Estimates, from a fitted model

For each compound: ML-estimated characteristic Debye temperature [K]; ML-estimated modulus of compression [GPa]; ML-estimated room-temperature thermal conductivity [W/(cm K)]
RuCoVP is 400, 230, 0.047
Lu0.9Ta0.75Ni21B6 is 440, 220, 0.23
NaCu3W4O12 (Im-3) is 450, 200, 0.022
K2Na3GeP3 is 290, 26, 0.015
Sc11Ni4As6 is 370, 100, 0.075
Ni2SnAu is 230, 160, 0.44
CoSiSb is 430, 130, 0.15
TbSnFeO4 is 380, 130, 0.025
Li2Re is 270, 51, 0.24
CuInZnS3 is 290, 71, 0.029
Rb(NiTe)2 is 150, 31, 0.054
ZrAs1.422P0.158Se0.39 is 360, 120, 0.040
Er5Hf3Co16As12 is 350, 150, 0.036
YMg2Fe9 is 390, 110, 0.13
Sr0.65Ca0.35PPd3 is 230, 110, 0.15
LaGdSeSO is 260, 80, 0.018
EuTlZn is 180, 38, 0.10
Li0.12Ag0.18TaS2 is 250, 80, 0.017
SnPO4 is 340, 41, 0.035
Ir0.9Sb0.756Bi0.084Se is 290, 150, 0.056
Nb0.78Hf0.22As is 410, 160, 0.08
Nb3InC2 is 480, 200, 0.16
Rb2HfO3 is 260, 57, 0.017
FeBV2 is 670, 230, 0.30
Ce3Si0.34Sn0.66C2 is 250, 74, 0.017
Sr2Au3.07Al5.93 is 290, 80, 0.28
CuTe3.7Ir2S0.3 is 160, 80, 0.029
AuRh10Mo2 is 410, 260, 0.37
Sr1.88La0.04Ni0.04Ce0.04MgGe2O7 is 420, 90, 0.020
cubic Ir0.07Ru0.93 (#225) is 520, 320, 0.79
ZrIr2B2 is 290, 260, 0.13
YGa2N2 is 480, 140, 0.10